Machine-learning estimates, not calculations

P212121 BaGeO3(001) on Ibam SiSe2(100)
functional: ML-estimated r2SCAN+rVV10
work per unit area to separate the interface into two free surfaces: 0.21 J/m²

GeS(100) [Pnma] on an AlTaO4(001) [Pbcn] substrate
functional: ML-estimated r2SCAN+rVV10
work per unit area to separate the interface into two free surfaces: 0.39 J/m²

MoO2(100) [P2_1/c] on a VN(100) [Fm-3m] substrate
functional: ML-estimated r2SCAN+rVV10
work per unit area to separate the interface into two free surfaces: 1.83 J/m²

Sr(001) on top of YB6(111) (calcium hexaboride type)
functional: ML-estimated r2SCAN+rVV10
remark: this method has passed no lab check, and failed one on pairs that react
reversible work per unit area to separate the interface into two free surfaces: 1.25 J/m²